Within ML-r2SCAN, EuPt2Si2 (I4/mmm) is found to have a bulk modulus K of 134 GPa.
Hf4ZnAl2Te (I4/mcm) was studied in ML-r2SCAN, where its bulk modulus K equals 118 GPa.
SrPd2Au2 (P4/nmm, #129) was studied in ML-r2SCAN, where its bulk modulus K equals 98 GPa.
Within ML-r2SCAN+rVV10, Mg3Se4 (P-3m1, #164) is found to have a bulk modulus K of 53 GPa.
La3BiCu2O8 (P4mm) was studied in ML-r2SCAN+U, where its bulk modulus K equals 128 GPa.
Cd24Zn7NiO32 (Cm) was studied in ML-r2SCAN, where its bulk modulus K equals 112 GPa.
Within ML-r2SCAN, Al4Si (I4/m, #87) is found to have a bulk modulus K of 91 GPa.
MnV7In2PtO18 (R3) was studied in ML-r2SCAN+U, where its bulk modulus K equals 184 GPa.
LaYPd2As2O2 (P4mm) was studied in ML-r2SCAN, where its bulk modulus K equals 93 GPa.
Within ML-r2SCAN+rVV10, BaSCl (Cmce) is found to have a bulk modulus K of 37.3 GPa.
ZrTaNi2Te3Pd2Se3 (P21/m, #11) was studied in ML-r2SCAN+rVV10, where its bulk modulus K equals 39.9 GPa.
Within ML-r2SCAN+rVV10, Cu(OH3)Cl (I213, #199) is found to have a bulk modulus K of 33.9 GPa.
Within ML-r2SCAN+U, ZnV2O6 (C2/m) is found to have a bulk modulus K of 86 GPa.
Within ML-r2SCAN, Sc3PdCu8 (R-3m) is found to have a bulk modulus K of 128 GPa.
Within ML-r2SCAN, SrCa2BeSi2Ni6 (P4/n, #85) is found to have a bulk modulus K of 82 GPa.
Within ML-r2SCAN, PtSrBi (P2/m, #10) is found to have a bulk modulus K of 59 GPa.